- InGa₂N₃ [#36], Mg-for-In substitution: ML-HSE06 (remark: further charges may be stable) transition level above valence band (0/-1) 0.12 eV
- ScNbO₄ [#13], vacancy on the O sublattice: ML-HSE06 (remark: further charges may be stable) transition level above valence band (0/-1) 4.51 eV
- K₃Ga₂P₃ [#29], Ge-for-P substitution: ML-HSE06 (remark: further charges may be stable) transition level above valence band (0/-1) 0.70 eV
- Sc2Se3 [C2/m], Co on Sc's site: ML-r2SCAN with HSE06 band edges (remark: further charges may be stable) transition level above valence band (0/-1) 0.48 eV
- CdH₃₁C₂₇N₉O₁₀ [#217], C antisite on the N site: ML-HSE06 (remark: further charges may be stable) transition level above valence band (0/-1) 2.35 eV
- Ba₂ZnSb₂ [#72], Bi-for-Zn substitution: ML-HSE06 (remark: further charges may be stable) transition level above valence band (0/-1) 0.65 eV
- Sc₂SeS₂ [#71], P-for-Se substitution: ML-HSE06 (remark: further charges may be stable) transition level above valence band (0/-1) 0.73 eV
- Be2Ge2AsP3 [C2], Al on Ge's site: ML-r2SCAN with HSE06 band edges (remark: further charges may be stable) transition level above valence band (0/-1) 0.03 eV
- Hf₁₂Ta₄Co₂₀Si₅Ge₁₅ [#216], vacancy on the Si sublattice: ML-r2SCAN with HSE06 band edges (remark: further charges may be stable) transition level above valence band (0/-1) 0.82 eV
- BaZrO₃ [#140], Co-for-Zr substitution: ML-r2SCAN with HSE06 band edges (remark: further charges may be stable) transition level above valence band (0/-1) 1.52 eV
- SnMo2O8 [P-31c], Zr on Sn's site: ML-HSE06 (remark: further charges may be stable) transition level above valence band (0/-1) 4.73 eV
- Sr₃Ga₃SbSi₂O₁₄ [#150], N-for-O substitution: ML-HSE06 (remark: further charges may be stable) transition level above valence band (0/-1) 2.63 eV
- La₂Si₂O₇ [#12], Cr-for-Si substitution: ML-HSE06 (remark: further charges may be stable) transition level above valence band (0/-1) 3.59 eV
- Cu₂ZrO₄ [#70], vacancy on the O sublattice: ML-r2SCAN with HSE06 band edges (remark: further charges may be stable) transition level above valence band (0/-1) 2.35 eV
- In2GaAg3S6 [C2], Ni on In's site: ML-r2SCAN+rVV10 with HSE06 band edges (remark: further charges may be stable) transition level above valence band (0/-1) 0.71 eV
- SnO₂ [#136], Al-for-Sn substitution: ML-r2SCAN with HSE06 band edges (remark: further charges may be stable) transition level above valence band (0/-1) 0.97 eV
- Be₂Si₂SbAs₃ [#5], C-for-As substitution: ML-HSE06 (remark: further charges may be stable) transition level above valence band (0/-1) 0.05 eV
- SrLa₂F₈ [#12], vacancy on the F sublattice: ML-DD-RSH-CAM (remark: further charges may be stable) transition level above valence band (0/-1) 9.34 eV
- La₂S₆O₂₁ [#2], H interstitial defect: ML-HSE06 (remark: further charges may be stable) transition level above valence band (0/-1) 3.64 eV
- Zn2Te3O8 [C2/c], Sb on Te's site: ML-r2SCAN with HSE06 band edges (remark: further charges may be stable) transition level above valence band (0/-1) 1.57 eV
- Na₂NpTiS₄ [#14], vacancy on the Ti sublattice: ML-HSE06 (remark: further charges may be stable) transition level above valence band (0/-1) 0.49 eV
- Li₂MgBr₄ [#65], Fe-for-Li substitution: ML-HSE06 (remark: further charges may be stable) transition level above valence band (0/-1) 5.23 eV
- SnGeO₄ [#109], Sb-for-Sn substitution: ML-r2SCAN with HSE06 band edges (remark: further charges may be stable) transition level above valence band (0/-1) 3.37 eV
- Tm2Ti2O7 [Fd-3m], Mn on Ti's site: ML-HSE06 (remark: further charges may be stable; 4f levels left out) transition level above valence band (0/-1) 2.67 eV
- ScGa₇N₈ [#8], N interstitial: ML-r2SCAN with HSE06 band edges (remark: further charges may be stable) transition level above valence band (0/-1) 2.53 eV
- RaHfO₃ [#166], N-for-O substitution: ML-HSE06 (remark: further charges may be stable) transition level above valence band (0/-1) 1.95 eV
- Cu2Al2TeS3 [C2], Mn on Al's site: ML-r2SCAN with HSE06 band edges (remark: further charges may be stable) transition level above valence band (0/-1) 0.72 eV
- Pb₄ZrTi₃O₁₂ [#107], Al-for-Ti substitution: ML-r2SCAN with HSE06 band edges (remark: further charges may be stable) transition level above valence band (0/-1) 0.19 eV
- Sr2CuO2Br [R-3m], N on O's site: ML-DD-RSH-CAM (remark: further charges may be stable) transition level above valence band (0/-1) 3.41 eV
- Sn₂SiSe₄ [#11], Se antisite on the Sn site: ML-r2SCAN with HSE06 band edges (remark: further charges may be stable) transition level above valence band (0/-1) 0.58 eV
- Ba2In5P5 [Pnma], C on P's site: ML-r2SCAN+rVV10 with HSE06 band edges (remark: further charges may be stable) transition level above valence band (0/-1) 0.02 eV
- NaCd₂AlTe₄ [#31], vacancy on the Cd sublattice: ML-HSE06 (remark: further charges may be stable) transition level above valence band (0/-1) 0.61 eV